Surrogate-model predictions

formula & symmetry & system & functional & result \\
\hline
3C-SiC & - & vacancy-assisted diffusion of substitutional Zr on Si sites, singly negative & surrogate HSE06 hybrid DFT & migration barrier 4.52 eV \\
alpha-quartz GeO2 & No. 152 & Li_Ge–Fe_i & surrogate HSE06 hybrid DFT & binding energy of the complex (energy released on pairing) for Li_Ge (q = -1) + Fe_i (q = +2) → (Li_Ge–Fe_i) (q = +1) 4.05 eV \\
Ga1 In1 O4 Zn1 & No. 10 & P_Ga–Zn_O, an ordered alloy & estimated HSE06 hybrid DFT & binding energy of the complex (energy released on pairing) for P_Ga (q = +2) + Zn_O (q = -2) → (P_Ga–Zn_O) (q = 0) 2.94 eV \\
wurtzite GaN & - & Zr_i diffusion, net charge +4 & estimated r2SCAN meta-GGA & migration barrier 1.68 eV \\